Estimates, from a fitted model

# ML-estimated low-frequency dielectric constant
SmIO 11.8
CsNaO 12.4
Pr2NF3 16.0
Ca3AlAs3 15.5
Be0.25Mg0.75O 9.7
Mg3IrN3 12.5
SrHf0.22Ti0.78O3 191
SmZrNbO6 (Pnma) 31.3
Ca0.41Sr0.59MnO3 37.6
SmZrTaNi2O8 21.9
SbBi3O6 30.7
CsNdSb2O7 14.9
GdNbCd2Se6 21.2
Na6PIO5 7.2
BaHf(GeO3)3 9.3
Ge3Ga2O9 (P63/m) 6.7
Ba3SmNb3O12 43.3
TmIn3As4 17.5
AgBiCrO8W 29.2
SmHf3F15 (R3m) 7.3
LiTaCoO4 16.7
TiCdS3 42.2
F (Cmce) 2.69
La0.437Li0.3277Na0.1092Sr0.125TiO3 109